Values estimated by a neural network for possibly hypothetical materials (not calculations).

Calculations on the (10-10) surface of MgGa2Ni2Pt [P63/mmc] with ML-DFT-PBEsol yield a surface formation energy of 1.4 J/m². With ML-DFT-r2SCAN, we obtain for amorphous Al51Hf49 oxynitride with 16% N (remark: a learned potential made the glass) a static dielectric constant of 15. Calculations on a tellurium monovacancy in Cu2 Fe1 Ge1 S3 Te1 [Cm, monoclinic] with ML-DFT-HSE06 (remark: further charges may be stable) yield a (-1/0) acceptor level above the valence band of 1.0 eV. Calculations on the (100) surface of Mg5In4Sn [P4/mmm] with ML-DFT-r2SCAN yield a surface formation energy of 0.6 J/m².